Compound; Space group; System; Functional; Remark; Result
InSSb2; No. 166; -; ML-r2SCAN+rVV10; -; shear modulus 19 GPa
melt-quenched amorphous Ta-As-S (31 at.% As and 29 at.% S, balance Ta); -; -; ML-r2SCAN meta-GGA; a learned potential made the glass; static dielectric constant 18
fcc platinum; -; dilute Sr impurity; ML-r2SCAN meta-GGA; -; heat of solution from its element -0.4 eV
enargite-type copper selenophosphate; -; selenium-site tellurium; ML-r2SCAN with HSE06 band edges; further charges may be stable; transition level above valence band (0/-1) 1.0 eV
BrISe2Zr; No. 2; -; ML-r2SCAN+rVV10; -; mean electron effective mass 2.2 m_e
C27GeSi26; No. 216; (100) surface; ML-r2SCAN meta-GGA; -; ionization energy 5.2 eV
melt-quenched amorphous tin tellurium gallium calcium oxide (Sn0.46Te0.23Ga0.22Ca0.09O1.8); -; -; ML-r2SCAN+rVV10; a learned potential made the glass; density 5.8 g/cm³
AsBaCu3F11MnO4; No. 77; (101) surface; ML-r2SCAN+U; -; ionization energy 7.6 eV
ZrS3; P21/m; (001) surface, from the bulk band edges; ML-HSE06 hybrid DFT; -; ionization energy 6.7 eV
HfSiO4/CaTa interface; -; -; ML-r2SCAN meta-GGA; a learned potential made the glass; unrelaxed work of separation 2.5 J/m²
junction between β-Al0.25In0.25Ga1.5O3 and β-Al0.75Ga1.25O3, strained to β-Al0.5Ga1.5O3 (001); -; -; an ML model of a dielectric-dependent hybrid + spin-orbit coupling; this method failed a lab check; hole barrier from the first layer into the second 0.1 eV
Tl5AuO3; Ibam; -; ML-r2SCAN meta-GGA; -; shear modulus 10 GPa